Estimated by a model fitted to DFT

## CdTe (F-43m), Mo in interstitial configuration with charge +4, zinc-blende
ML-predicted r2SCAN results
migration barrier: 1.24 eV

## SiC (P63mc), vacancy-mediated chlorine diffusion, 4H, on Si's site, paired with a vacancy of Si, charge +1
estimated r2SCAN results
hopping barrier for long-range diffusion: 5.53 eV

## h-BN (P63/mmc), Re on the B site beside substitutional Mg on the B sublattice
estimated HSE06 results
charge-conserving binding energy for Mg_B(-1) + Re_B(+2) → Mg_B–Re_B(+1): 2.56 eV

## sinoite (Si2N2O), Li_Si-S_O pair
ML-predicted HSE06 results
remark: shallow levels aren't counted
thermodynamic -1/-2 level above the valence band: 3.59 eV

## zinc-blende ZnSe, Ga-on-Zn substitution immediately neighbouring the Ti_Zn substitutional defect
estimated HSE06 results
E_B (neutral): 0.16 eV

## β-Ga2O3, complex of a single Ga vacancy and La at a site normally held by Ga at nearest-neighbour separation
estimated HSE06 results
remark: shallow levels aren't counted
transition level above valence band (0/-1): 1.73 eV

## 2H-MoS2 (P63/mmc), Mg on Mo's site next to interstitial Cu
ML-estimated HSE06 results
remark: shallow levels aren't counted
E(-1/-2) − E_VBM: 0.62 eV

## silicon, Co_i defect and O at an interstitial site on neighbouring sites
ML-estimated HSE06 results
binding energy (positive if they attract) (between neutral defects): 0.39 eV

## LiTaO3 (R3c), interstitially diffusing In with charge +3, rhombohedral
ML-predicted r2SCAN results
migration barrier: 2.44 eV

## α-Al2O3 (R-3c), Cl_O-Fe_Al complex
surrogate HSE06 results
binding energy for all-neutral constituents: 4.89 eV

## bixbyite In2O3, P on O's site next to Zn on In's site
surrogate HSE06 results
remark: shallow levels aren't counted
transition level above valence band (+4/+2): 1.79 eV

## WS2 (P63/mmc), migration of interstitial Se, bulk 2H, charge +2
ML-predicted HSE06 results
long-range migration barrier: 1.13 eV

## HfO2 (Pca21), migration of interstitial N, polar orthorhombic, charge -1
ML-predicted HSE06 results
energy barrier for diffusion (excluding formation): 1 eV

## cubic GaAs, Na at a Ga site next to a Na atom at an interstitial site
ML-estimated HSE06 results
energy lowering upon pairing, Na_Ga(-2) + Na_i(+1) → Na_Ga–Na_i(-1): 0.9 eV

## alpha-quartz SiO2 (P3221), interstitial potassium beside a beryllium atom occupying a silicon site
ML-predicted HSE06 results
remark: shallow levels aren't counted
transition level above valence band (+1/0): 1.33 eV

## HfZrO4 (Pc), Na on Hf's site next to interstitial Be, an ordered alloy
ML-HSE06 results
binding energy of the complex formed via Na_Hf(-3) + Be_i(+2) → Na_Hf–Be_i(-1): 1.86 eV

## quartz-type GeO2, S on the O site beside a Ca_Ge substitution
surrogate HSE06 results
binding energy (positive if they attract) (Ca_Ge(-2) + S_O(0) → Ca_Ge–S_O(-2)): 0.48 eV

## cubic ZnS, complex of a F_S substitution and a tungsten atom occupying a zinc site
ML-estimated HSE06 results
remark: shallow levels aren't counted
0/-1 thermodynamic level (from VBM): 2.5 eV

## cubic BAs, Cl on As's site next to Zn on B's site
ML-estimated HSE06 results
binding energy for Cl_As(+1) + Zn_B(-1) → Cl_As–Zn_B(0): 1.38 eV

## tetragonal SrTiO3, Ta at a Ti site beside a Cu atom occupying a Ti site
estimated HSE06 results
remark: shallow levels aren't counted
ε(0/-1) measured down from the conduction band edge: 2.03 eV

## WC-type TaN, vacancy-assisted Cl on Ta sites (with V_Ta)
estimated r2SCAN results
migration barrier: 3.82 eV

## diamond (C), Pd at a site normally held by C next to a single B atom replacing C
estimated HSE06 results
remark: shallow levels aren't counted
E_C − ε(+1/0): 3.88 eV

## bixbyite Sc2O3, tungsten atom occupying a scandium site beside niobium at a scandium site
ML-HSE06 results
reaction energy gain for Nb_Sc(+2) + W_Sc(+3) → Nb_Sc–W_Sc(+5): -1.18 eV

## w-AlN, first-neighbour pair formed by N on the Al sublattice and one Y atom in place of a host Al atom
ML-predicted HSE06 results
remark: shallow levels aren't counted
-3/-4 thermodynamic level below the CBM: 0.32 eV

## wurtzite BeO, F on the O site paired with a O vacancy in the +3 charge state
estimated HSE06 results
migration barrier: 2.06 eV

## zinc-blende InP, Y(i), q = +3
estimated r2SCAN results
long-range migration barrier: 1.62 eV

## GaN, O interstitial in charge state -2, wurtzite
surrogate r2SCAN results
diffusion barrier: 1.43 eV

## zinc-blende SiGe, substitutional B on the Si site with Al on the Ge sublattice as its nearest neighbour, an ordered alloy
ML-estimated HSE06 results
binding energy (positive if they attract) (between neutral defects): -0.1 eV

## 2H-WSe2 (P63/mmc), Be_W-Na_i complex
ML-estimated HSE06 results
remark: shallow levels aren't counted
ε(-1/-2) − E_V: 0.78 eV

## ZrO2 (P42/nmc), Pd_i carrying total charge +2, tetragonal
surrogate HSE06 results
migration barrier: 2.22 eV

## crystalline InGaZnO4, with Ga and Zn ordered in rows, Sn_Ga substitution paired with a Sr_In substitution
ML-HSE06 results
complex binding energy, Sn_Ga(+1) + Sr_In(0) → Sn_Ga–Sr_In(+1): 0.05 eV

## CuAu-type InGaAs2, Re_Ga-V_Ga pair, an ordered alloy
ML-predicted HSE06 results
remark: shallow levels aren't counted
0/-1 level relative to the VBM: 0.11 eV